Q: What does ML-r2SCAN+rVV10 with HSE06 band edges give for NiAl(110) deposited on La₂SiO₅(100)?
A: The n-type barrier height is 2.4 eV.

Q: What does ML-r2SCAN give for Cs and P on each other's sites in CsGaP2 (P-421m) (charge: 0)?
A: The defect formation energy E_form of a closely spaced antisite pair is 3.6 eV.

Q: What does ML-r2SCAN with HSE06's shift give for amorphous Y₀.₇₅Sc₀.₁₈B₀.₀₇O₀.₈₄₆N₀.₄₃₆ (remark: a learned potential made the glass; this method failed a lab check)?
A: The estimated band gap energy by the Tauc method is 3.4 eV.

Task: estimate the ML-r2SCAN result for MnSi on top of c-BN(001).
Answer: interface energy 4.6 J/m2

Task: estimate the ML-HSE06 result for the (100) facet of Zr₈SnRu₃O₂₄ (zirconium tin ruthenium oxide) (Immm) (from the bulk band edges).
Answer: valence band maximum below the vacuum level 6.9 eV

Task: estimate the ML-r2SCAN result for VNi₂Ga on top of c-BN(110).
Answer: interface energy 3.6 J/m2

Task: estimate the ML-r2SCAN with HSE06 band edges result for MoNi4 on InGaP2(001) (remark: this method failed a lab check).
Answer: n-type barrier height 0.9 eV

Q: What does ML-r2SCAN give for CsAuH₄ (cesium gold hydride) (C2/c)?
A: The clamped-ion dielectric permittivity ε(∞) is 2.9.